# Predictions of a model fitted to DFT for real and hypothetical materials (not simulated directly)

ML-r2SCAN gives Y9Zr8In5Ag2 (space group P4mm) an enthalpy of formation of -0.30 eV atom⁻¹.
ML-r2SCAN predicts that orthorhombic Ca12La8Nb15Y2Zr3 (space group Pmm2, no. 25) has an enthalpy of formation of 0.14 eV atom⁻¹.
ML-r2SCAN predicts that tetragonal platinum zinc aluminum silicide Pt2ZnAl2Si (space group P-4m2, no. 115) has an enthalpy of formation of -0.75 eV atom⁻¹.
ML-r2SCAN+rVV10 gives orthorhombic C3I6OY7 (space group Pmma, no. 51) an enthalpy of formation of -1.51 eV atom⁻¹.
ML-r2SCAN gives Y2AuTe (space group Cmcm) an enthalpy of formation of -1.25 eV atom⁻¹.
ML-r2SCAN+U predicts that monoclinic hafnium manganese tin oxide HfMn7Sn3O13 (space group Cm, no. 8) has an enthalpy of formation of -2.04 eV atom⁻¹.
ML-r2SCAN+rVV10 predicts that monoclinic magnesium zinc arsenide MgZn3As4 (space group P21, no. 4) has an enthalpy of formation of -0.28 eV atom⁻¹.
ML-r2SCAN predicts that trigonal lanthanum erbium oxide LaErO3 (space group P3m1, no. 156) has an enthalpy of formation of -3.79 eV atom⁻¹.